crystal, symmetry, method, estimated electronic band gap [eV]
triclinic In2Mo2PtS2O16, P-1, ML-hybrid DFT (HSE06), 2.74
tetragonal cadmium gallium telluride, I-4, ML-HSE06+D3, 1.91
β-Fe4Se5, -, ML-hybrid DFT (HSE06), 1.55
monoclinic CdMgSbAs, P21/c, ML-hybrid DFT (HSE06), 0.83
monoclinic C18H16Co4Se2, P21/c, ML-HSE06+D3, 2.75
orthorhombic strontium silver tin sulfide (SrAg2SnS4), I222, ML-hybrid DFT (HSE06), 1.09
Rb24CaHg7I40, I-4m2, ML-HSEsol, 2.78
Gd2TiO5, P21/c, ML-hybrid DFT (HSE06), 5.48
monoclinic CaCu3Bi3AsO11, Pm, ML-hybrid DFT (HSE06), 2.64
monoclinic MoIr(SO4)2, C2/m, ML-hybrid DFT (HSE06), 2.46
Bi16O8Se15S, Cm, ML-HSEsol, 1.13
triclinic yttrium indium gold oxide (Y4InAu3O12), P1, ML-hybrid DFT (HSE06), 3.26
orthorhombic GeBN2Cl, Pbca, ML-hybrid DFT (HSE06), 5.23
Cs3GaGe2Bi2, C2/m, ML-HSEsol, 1.07
Ca2TaSb2, C2/m, ML-hybrid DFT (HSE06), 0.00
Mg2Zn3Se3S2, P21, ML-hybrid DFT (HSE06), 3.27